Surrogate-model predictions

4H-SiC (P63mc), Ga on C's site next to W on Si's site by ML-estimated HSE06 hybrid DFT → Eb ((Ga_{C}-W_{Si})⁺¹ from Ga_{C}⁻¹ + W_{Si}⁺², > 0 is attractive) 2.09 eV
α-Al2O3 (R-3c), Ga on Al's site next to S on O's site by ML-estimated HSE06 hybrid DFT (remark: shallow levels aren't counted) → charge-state transition level (+4/+2) referenced to the VBM 0.61 eV
rutile GeO2 (P4_2/mnm), (C_{Ge} + Se_{O}) complex by surrogate HSE06 hybrid DFT → Eb (EF at the VBM, > 0 is attractive) 2.42 eV
monoclinic HfO2 (P2_1/c), (Cu_{Hf} + Nb_{Hf}) complex by surrogate HSE06 hybrid DFT (remark: shallow levels aren't counted) → charge-state transition level (−1/−2) referenced to the VBM 2.85 eV
rutile TiO2 (P4_2/mnm), Ru interstitial migration, neutral by ML-predicted r2SCAN meta-GGA → migration barrier 1.23 eV
zincblende Si0.5Ge0.5, (Al_{Si} + Ga_{Ge}) complex, an ordered alloy by estimated HSE06 hybrid DFT → Eb ((Al_{Si}-Ga_{Ge})⁰ from Al_{Si}⁻¹ + Ga_{Ge}⁻¹ + 2 h⁺, > 0 is attractive) -0.06 eV
A-type La2O3, (F_{O} + Ta_{La}) complex by estimated HSE06 hybrid DFT → Eb (EF at the CBM, > 0 is attractive) 0.45 eV
alpha-SnO (P4/nmm), In on Sn's site next to Li on Sn's site by estimated HSE06 hybrid DFT → Eb (EF at the CBM, > 0 is attractive) -0.2 eV
Si2N2O (Cmc2_1), (Y_{Si} + O_{i}) complex by ML-predicted HSE06 hybrid DFT → Eb (neutral pair from neutral constituents, > 0 is attractive) 1.25 eV
zincblende ZnSe (F-43m), Se-vacancy-assisted migration of Se-site S, -2 charge state by surrogate r2SCAN meta-GGA → migration barrier 2.47 eV
wurtzite ZnO (P6_3mc), (Cu_{Zn} + Cr_{i}) complex by ML-HSE06 hybrid DFT → Eb ((Cu_{Zn}-Cr_{i})⁺³ from Cu_{Zn}⁰ + Cr_{i}⁺³, > 0 is attractive) 0.56 eV
ZnGaInO4 (P2/m), (Ag_{Zn} + Li_{In}) complex, an ordered alloy by surrogate HSE06 hybrid DFT (remark: shallow levels aren't counted) → charge-state transition level (−1/−2) under the CBM 1.73 eV
rhombohedral TaLiO3 (R3c), La interstitial migration, +3 charge state by ML-HSE06 hybrid DFT → migration barrier 2.55 eV
zircon (ZrSiO4), (Cu_{Si} + N_{i}) complex by ML-HSE06 hybrid DFT → Eb (neutral pair from neutral constituents, > 0 is attractive) 3.7 eV
wurtzite GaN, (Lu_{Ga} + Be_{i}) complex by ML-HSE06 hybrid DFT → Eb (neutral pair from neutral constituents, > 0 is attractive) 0.36 eV
c-Si, pair made of the Si self-interstitial and interstitial vanadium by ML-estimated HSE06 hybrid DFT → Eb (neutral pair from neutral constituents, > 0 is attractive) 2.46 eV
monoclinic ZrO2, (Sr_{Zr} + v_{Zr}) complex by ML-estimated HSE06 hybrid DFT → Eb ((Sr_{Zr}-v_{Zr})⁻⁶ from Sr_{Zr}⁻² + v_{Zr}⁻⁴, > 0 is attractive) -0.84 eV
alpha-quartz SiO2 (P3_221), (C_{Si} + Lu_{Si}) complex by ML-HSE06 hybrid DFT → Eb (EF at the VBM, > 0 is attractive) 0.97 eV
2H-MoS2 (P6_3/mmc), (P_{S} + K_{i}) complex by ML-predicted HSE06 hybrid DFT → Eb (EF at the CBM, > 0 is attractive) 0.54 eV
GaP (F-43m), W migration by the interstitial mechanism, zinc-blende, charge 0 by ML-r2SCAN meta-GGA → migration barrier 1.22 eV
zincblende InP (F-43m), Zr interstitial migration, neutral by ML-predicted r2SCAN meta-GGA → migration barrier 1.28 eV
cubic BAs, (Li_{i} + O_{i}) complex by ML-predicted HSE06 hybrid DFT → Eb ((Li_{i}-O_{i})⁺¹ from Li_{i}⁺¹ + O_{i}⁰, > 0 is attractive) 0.47 eV
β-Ga2O3 (C2/m), Al on Ga's site next to interstitial Fe by ML-predicted HSE06 hybrid DFT → Eb ((Al_{Ga}-Fe_{i})⁺¹ from Al_{Ga}⁰ + Fe_{i}⁺¹, > 0 is attractive) -0.06 eV
ordered zincblende In0.5Ga0.5As (P-4m2), Pt interstitial migration, +2 charge state by ML-HSE06 hybrid DFT → migration barrier 0.77 eV